Formula & Symmetry & Theory & Birefringence \\
\hline
SrCa$_{2}$As$_{3}$PO$_{13}$ & No. 14 & ML-r²SCAN & 0.03 \\
C$_{4}$H$_{6}$N$_{2}$O & No. 43 & ML-HSE & 0.21 \\